Estimated by a model fitted to DFT

When Al at a site normally held by Hf in the first coordination shell of the P_Hf substitutional defect in monoclinic HfO2 is calculated with ML-predicted HSE06, the Fermi-level-dependent binding energy at the conduction band's bottom is -0.09 eV.